Estimates from a network trained on simulations

Calculations on perovskite scandium chromite with ML-r²SCAN+U and HSE06 yield an electronic contribution to the dielectric constant of 4.86. Calculations on Zn3Be3Se4S2 (P1) with ML-r²SCAN and r²SCAN+rVV10 yield an electronic contribution to the dielectric constant of 5.76. Calculations on sodium hexahydroxogermanate (P-1) with ML-DFT (r2SCAN) yield a r2SCAN high-frequency relative permittivity of 2.41. With ML-DFT (r2SCAN), we obtain for half-Heusler yttrium platinum antimonide an electronic contribution to the dielectric constant of 17.2.